Surrogate-model predictions

HfO2 (Pca21), P on O's site next to Zr on Hf's site / ML-HSE06 hybrid DFT / complex binding energy (positive = bound) for Fermi energy at the conduction band edge: -0.37 eV
beta-SiC, Cl substituting for C neighboring B substituting for C / ML-predicted HSE06 hybrid DFT / complex binding energy (positive = bound) for (B<sub>C</sub>-Cl<sub>C</sub>)[0] formed from B<sub>C</sub>[-1] + Cl<sub>C</sub>[+1]: 0.81 eV